These calculated values have been blurred a little, so none is exact

According to approximate HSE06, substitutional Ta on the Hf site paired with an extra H atom between lattice sites at nearest-neighbour distance in HfO2 [Pca21] (remark: some electrons of Ta_Hf–H_i(-5) may be the host's own; some electrons of Ta_Hf(-4) may be the host's own) has a complex binding energy for total charge -5 of -0.17 eV.